crystal & symmetry & case & theory & result \\
\hline
TeNF3 & Aem2 & - & ML-r2SCAN+rVV10 shifted to the HSE06 gap & Abbe number 31.4 \\
Bi$_{2}$Se$_{2}$S & Immm, orthorhombic & - & ML-r2SCAN+rVV10 & hole mass (along c) 0.64 m_e \\
Mg3P2O8 & Cmce & at 300 K & ML-DFT-r2SCAN & four phonon percent of heat carrying phonons scattering 4.94 \\
K2VSbSeS4 & Pnma & - & ML-r2SCAN+rVV10 and r2SCAN & highest polar longitudinal frequency 479 cm-1 \\
Ba-Ca-Pt-Zn compound BaCaPt$_{2}$Zn$_{4}$ & Amm2, orthorhombic & - & ML-DFT-r2SCAN & reflectance (550 nm) 58.3 % \\
Be2O(SO4) & C2/m & - & ML-DFT-HSE06 & electronic polarisability 6.42 Å³ per formula unit \\
Rb$_{2}$ZrI$_{6}$ (rubidium zirconium iodide) & Fm-3m, cubic & - & ML-r2SCAN+rVV10 shifted to the HSE06 gap & estimated onset above band gap 0.149 eV \\
CeRbSb (cerium rubidium antimonide) & P6$_{3}$/mmc, hexagonal & - & ML-DFT-r2SCAN & lead of parallel spins over the best other order 9 meV per magnetic atom \\
Pu(AsH$_{4}$)$_{3}$ & Fm-3c, cubic & - & ML-DFT-HSE06 & estimated least direct gap 2.80 eV \\
Cr$_{2}$Cu$_{7}$P$_{6}$Pd$_{22}$ & Pca2$_{1}$, orthorhombic & - & ML-DFT-r2SCAN & permittivity at 633 nm (ε2) 19.2 \\
SnCu5Nb2 & I4/mmm & - & ML-DFT-r2SCAN & cohesive energy with spin-orbit coupling 4.37 eV/atom \\
Na3ZnF7 & Cm & - & ML-r2SCAN shifted to the HSE06 gap & onset of direct absorption at 10 per μm 2.32 eV \\
CaZnGe$_{2}$O$_{6}$ & C2/c, monoclinic & for T = 300 K & ML-DFT-r2SCAN & tunnelling percent of conductivity 11.7 \\
NdRh4B4 & P42/nmc & - & ML-DFT-r2SCAN & reflectance (650 nm) 53.9 % \\
NiHgF5 & P-1 & - & ML-r2SCAN+U & transverse sound speed 1.71 km/s \\
cerium oxychloride (CeOCl) & P4/nmm, tetragonal & for T = 300 K & ML-r2SCAN+U & lattice thermal conductivity (c) 2.21 W/(m K) \\
Zr-Cu-Ag-Ni compound ZrCuAgNi & P-6m2, hexagonal & - & ML-DFT-r2SCAN & permittivity at 633 nm (ε2) 19.2 \\
Na$_{3}$BeSr$_{2}$As$_{2}$P & Amm2, orthorhombic & - & ML-r2SCAN+rVV10 shifted to the HSE06 gap & efficiency of an ideal solar cell 0.5 μm thick by direct absorption 21.1 % \\
BaCaZnSbAs & Amm2, orthorhombic & - & ML-r2SCAN+rVV10 & highest longitudinal phonon frequency at gamma 239 cm-1 \\
Na$_{7}$TaPBr$_{2}$N$_{5}$ & Immm, orthorhombic & - & ML-DFT-HSE06 & reflectance below the gap 0.085 \\
Sc$_{2}$Pd$_{4}$GaAs (scandium palladium gallium arsenide) & R-3m, rhombohedral & - & ML-DFT-r2SCAN & transverse sound speed 1.60 km/s \\
CaAu2F8 & P21/c & at 300 K & ML-DFT-r2SCAN & median free path (heat carriers) 11.8 nm \\
Ir3Zn4 & R-3m & - & ML-DFT-r2SCAN & interband ε2 (3 eV) 10.9 \\
KCdPO$_{4}$ & Pnma, orthorhombic & - & ML-r2SCAN shifted to the HSE06 gap & birefringence at 589 nm 0.0126 \\